1. (001) tetragonal Y2Au5Sn3 surface (P4/nmm): ML-DFT-r2SCAN adsorption energy of OOH calculated with the r²SCAN functional 3.2 eV
2. tetragonal AcAl2AmO6 (P4_2/ncm): ML-DFT-r2SCAN average electron effective mass 9 m0
3. a-Al6Ge37Te57: ML-r²SCAN+rVV10 (remark: a learned potential made the glass) tensile modulus 27 GPa
4. FrKHfTe3 (C2/c): ML-DFT-r2SCAN average LTC at 300 K excluding isotope scattering, from r2SCAN Boltzmann transport calculations 0.4 W/mK
5. Sr8Au2Pd (C2/m): ML-DFT-r2SCAN shear modulus G 9 GPa
6. triclinic Sn7TiO16 (P1), Sn–Ti antisite pair, charge: 0: ML-DFT-r2SCAN formation energy of a close antisite pair -0.2 eV
7. (111) tetragonal BaPbBr2F2 surface (P4mm): ML-r²SCAN+rVV10 surface energy per unit area 0.4 J m-2
8. VRe–Al2O3 interface: ML-DFT-r2SCAN (remark: a learned potential made the glass) work per unit area to separate the interface without relaxation 2.7 J m-2
9. SrHf0.75Sn0.25O3/BaTiO3 on SrTiO3(001): an ML model of a dielectric-dependent hybrid+SOC (remark: this method failed a lab check) barrier height for holes going from SrHf0.75Sn0.25O3 to BaTiO3 -0.9 eV
10. (001) orthorhombic Fr2LiPS4 surface (Fddd): ML-r²SCAN+rVV10 ionisation energy 4.7 eV
11. monoclinic PdCrCuO6 (Pc): ML-DFT-r2SCAN average electron effective mass 2.7 m0
12. Ba2Rh2Au (C2/c): ML-DFT-r2SCAN intraband plasma frequency 2.3 eV
13. orthorhombic YHfB4 (Pmmm): ML-DFT-PBEsol incompressibility 208 GPa
14. orthorhombic BaPbSi2O6 (Cmcm): ML-r²SCAN+rVV10 predicted VBM–CBM gap 4.4 eV
15. tetragonal C16Ag6Se10V2 (I4_122): ML-r²SCAN+rVV10 formation energy per atom 0.0 eV per atom
16. BaAs2O4 (P21/c), (101) surface: ML-DFT-r2SCAN ionisation energy 5.6 eV